Properties predicted by machine learning (not simulated directly).

Q: What does an ML model of a dielectric-dependent hybrid with spin–orbit coupling give for the interface of β-AlIn0.25Ga0.75O3 with β-ScGaO3 grown on β-Al1.5Ga0.5O3(010) (remark: this method failed a lab check)?
A: The electron barrier from the first layer into the second is 0.62 eV.

Task: estimate the ML model of a dielectric-dependent hybrid with spin–orbit coupling result for the interface of β-Sc2S3 with β-Al0.25Ga1.75O3 grown on β-Al1.25In0.25Ga0.5O3(−201) (remark: this method failed a lab check).
Answer: electron barrier from the first layer into the second 0.41 eV

Task: estimate the ML model of a dielectric-dependent hybrid with spin–orbit coupling result for the interface of β-Al1.5Ga0.5O3 with β-Al1.25Ga0.75O3 grown on β-Ga2O3(001) (remark: this method failed a lab check).
Answer: electron barrier from the first layer into the second -0.17 eV

Q: What does an ML model of a dielectric-dependent hybrid with spin–orbit coupling give for the interface of LaSc0.25Lu0.75O3 with Ba0.5Ca0.5Sn0.75Ti0.25O3 grown on GdScO3(001) (remark: this method failed a lab check)?
A: The electron barrier from the first layer into the second is -2.42 eV.

Task: estimate the ML model of a dielectric-dependent hybrid with spin–orbit coupling result for the interface of BaZr0.5Ti0.5O3 with KTa0.25Nb0.75O3 grown on CaTiO3(001) (remark: this method failed a lab check).
Answer: electron barrier from the first layer into the second -1.11 eV

Task: estimate the ML model of a dielectric-dependent hybrid with spin–orbit coupling result for the interface of β-Ga2O3 with β-Al0.5In0.5GaO3 grown on β-In0.25Ga1.75O3(010) (remark: this method failed a lab check).
Answer: electron barrier from the first layer into the second -0.02 eV

Task: estimate the ML model of a dielectric-dependent hybrid with spin–orbit coupling result for the interface of β-Ga2O3 with β-Al0.25In0.5Ga1.25O3 grown on β-AlGaO3(001) (remark: this method failed a lab check).
Answer: electron barrier from the first layer into the second -0.30 eV

Task: estimate the ML model of a dielectric-dependent hybrid with spin–orbit coupling result for the interface of β-In0.5Ga1.5O3 with β-Al0.75In0.25GaO3 grown on β-Ga2O3(010) (remark: this method failed a lab check).
Answer: electron barrier from the first layer into the second 1.03 eV

Q: What does an ML model of a dielectric-dependent hybrid with spin–orbit coupling give for the interface of Sr0.5Ca0.5HfO3 with KTaO3 grown on Ba0.5Pb0.5Sn0.5Ti0.5O3(001) (remark: this method failed a lab check)?
A: The electron barrier from the first layer into the second is -2.45 eV.

Q: What does an ML model of a dielectric-dependent hybrid with spin–orbit coupling give for the interface of β-Al0.75In0.25GaO3 with β-Al1.5In0.5O3 grown on β-Ga2O3(010) (remark: this method failed a lab check)?
A: The electron barrier from the first layer into the second is 0.30 eV.

Q: What does an ML model of a dielectric-dependent hybrid with spin–orbit coupling give for the interface of K0.5Ag0.5NbO3 with KTa0.5Nb0.5O3 grown on GdScO3(001) (remark: this method failed a lab check)?
A: The electron barrier from the first layer into the second is 0.20 eV.

Task: estimate the ML model of a dielectric-dependent hybrid with spin–orbit coupling result for the interface of KNbO3 with AgNbO3 grown on Sr0.5Ca0.5TiO3(001) (remark: this method failed a lab check).
Answer: electron barrier from the first layer into the second 0.08 eV

Q: What does an ML model of a dielectric-dependent hybrid with spin–orbit coupling give for the interface of β-Al0.75Ga1.25O3 with β-AlGaO3 grown on β-Al1.25Ga0.75O3(001) (remark: this method failed a lab check)?
A: The electron barrier from the first layer into the second is 0.30 eV.

Q: What does an ML model of a dielectric-dependent hybrid with spin–orbit coupling give for PbTiO3/PbGeO3 on PbSn0.5Ti0.5O3(001) (remark: this method failed a lab check)?
A: The electron barrier from the first layer into the second is -1.85 eV.

Task: estimate the ML model of a dielectric-dependent hybrid with spin–orbit coupling result for the interface of SrSn0.5Ti0.5O3 with La0.5Y0.5Al0.25Sc0.75O3 grown on SrTiO3(001) (remark: this method failed a lab check).
Answer: electron barrier from the first layer into the second 1.48 eV

Q: What does an ML model of a dielectric-dependent hybrid with spin–orbit coupling give for the interface of Ba0.5Sr0.5ZrO3 with K0.5Na0.5NbO3 grown on PrScO3(001) (remark: this method failed a lab check)?
A: The electron barrier from the first layer into the second is -2.10 eV.